Surrogate-model predictions

When I4/mcm Hf2Ge(211) on P-3m1 MgCl2(0001) is calculated with ML-predicted r²SCAN+rVV10 (remark: this method failed a lab check: work of separation), the ideal work of separation is 0.2 J m⁻².

We ran ML-predicted r²SCAN+rVV10 on dinickel silicide (210) (Co2Si type) covered by titanium(0001) (remark: this method has passed no lab check, and failed one on pairs that react) and found that its ideal work of separation is 4.7 J m⁻².

We ran ML-predicted r²SCAN+rVV10 on tin(110) covered by YCu5(11-21) and found that its ideal work of separation is 2.4 J m⁻².

We ran ML-predicted r²SCAN+rVV10 on gallium(II) sulfide (0001) covered by ThIr5(0001) (remark: this method failed a lab check: work of separation) and found that its ideal work of separation is 1.4 J m⁻².

When hexagonal cobalt(10-10) covered by titanium monoboride (101) is calculated with ML-predicted r²SCAN+rVV10, the ideal work of separation is 4.2 J m⁻².

When P-4m2 AlInP2(100) [zincblende (110)] on I-42d CuAlS2(101) is calculated with ML-predicted r²SCAN+rVV10, the ideal work of separation is 1.1 J m⁻².

We ran ML-predicted r²SCAN+rVV10 on tetragonal germanium dioxide (100) covered by K2HgO2(001) and found that its ideal work of separation is 0.3 J m⁻².

When Pnma Sb2Se3(101) on Fm-3m SrF2(110) is calculated with ML-predicted r²SCAN+rVV10, the ideal work of separation is 0.2 J m⁻².

We ran ML-predicted r²SCAN+rVV10 on P42/mnm MoO2(100) on Fm-3m Pd(111) and found that its ideal work of separation is 1.7 J m⁻².

When Ba2NF(10-14) covered by PbBi2S4(001) is calculated with ML-predicted r²SCAN+rVV10, the ideal work of separation is 1 J m⁻².

When TaNi3(100) covered by FeNi3(111) is calculated with ML-predicted r²SCAN+rVV10, the ideal work of separation is 5.3 J m⁻².

We ran ML-predicted r²SCAN+rVV10 on manganese arsenide (10-10) covered by LaGa2(0001) and found that its ideal work of separation is 2 J m⁻².

We ran ML-predicted r²SCAN+rVV10 on SrMg2N2(0001) covered by titanium diboride (10-11) (remark: this method failed a lab check: work of separation) and found that its ideal work of separation is 1.3 J m⁻².

When Pm-3m NiAl(110) on I-42m Zr3GeO8(103) is calculated with ML-predicted r²SCAN+rVV10 (remark: this method failed a lab check: work of separation), the ideal work of separation is 1.9 J m⁻².

We ran ML-predicted r²SCAN+rVV10 on tin selenide (100) (Pnma) covered by tantalum(111) (remark: this method failed a lab check: work of separation) and found that its ideal work of separation is 2.8 J m⁻².

We ran ML-predicted r²SCAN+rVV10 on TbZn(110) covered by molybdenum(110) and found that its ideal work of separation is 3.5 J m⁻².

We ran ML-predicted r²SCAN+rVV10 on rhombohedral lanthanum aluminate (11-20) covered by Ta2GaC(0001) (remark: this method failed a lab check: work of separation) and found that its ideal work of separation is 2 J m⁻².

We ran ML-predicted r²SCAN+rVV10 on PdCoO2(0001) covered by iron(110) and found that its ideal work of separation is 5.1 J m⁻².

We ran ML-predicted r²SCAN+rVV10 on cobalt(II,III) oxide (100) covered by tetragonal lead titanate (100) and found that its ideal work of separation is 2.5 J m⁻².

When NiAl(110) on Si-ended Mo5Si3(110) (W5Si3 structure) is calculated with ML-predicted r²SCAN+rVV10 (remark: this method has passed no lab check, and failed one on pairs that react), the ideal work of separation is 2.8 J m⁻².

When BaAg5(11-21) covered by tetragonal molybdenum dioxide (101) is calculated with ML-predicted r²SCAN+rVV10, the ideal work of separation is 1.5 J m⁻².

We ran ML-predicted r²SCAN+rVV10 on YNi2(111) covered by yttrium diboride (10-10) and found that its ideal work of separation is 4.3 J m⁻².

We ran ML-predicted r²SCAN+rVV10 on LaAsTe(001) covered by nickel antimonide (10-11) (remark: this method failed a lab check: work of separation) and found that its ideal work of separation is 1.4 J m⁻².

When Pnnm PtGe2(010) on I4/mmm TiGa3(001) is calculated with ML-predicted r²SCAN+rVV10, the ideal work of separation is 2.5 J m⁻².

We ran ML-predicted r²SCAN+rVV10 on Fddd TiSi2(001) on R-3 SbI3(0001) (remark: this method failed a lab check: work of separation) and found that its ideal work of separation is 0.7 J m⁻².

We ran ML-predicted r²SCAN+rVV10 on hexagonal molybdenum ditelluride (0001) covered by samarium(0001) (remark: this method failed a lab check: work of separation) and found that its ideal work of separation is 1.7 J m⁻².

We ran ML-predicted r²SCAN+rVV10 on zinc aluminate (100) covered by bismuth oxyiodide (001) and found that its ideal work of separation is 0.5 J m⁻².

We ran ML-predicted r²SCAN+rVV10 on bismuth indate (100) covered by sodium bromide (110) and found that its ideal work of separation is 0.8 J m⁻².

When ZrPtGe(100) covered by Zr3Ge(100) is calculated with ML-predicted r²SCAN+rVV10, the ideal work of separation is 3.5 J m⁻².

When iridium trifluoride (10-11) covered by nickel(100) is calculated with ML-predicted r²SCAN+rVV10 (remark: this method failed a lab check: work of separation), the ideal work of separation is 2.3 J m⁻².

When germanium(110) covered by SrTl(111) is calculated with ML-predicted r²SCAN+rVV10 (remark: this method failed a lab check: work of separation), the ideal work of separation is 1.6 J m⁻².

We ran ML-predicted r²SCAN+rVV10 on La2Pd2O5(100) covered by trinickel silicide (100) (remark: this method failed a lab check: work of separation) and found that its ideal work of separation is 1.6 J m⁻².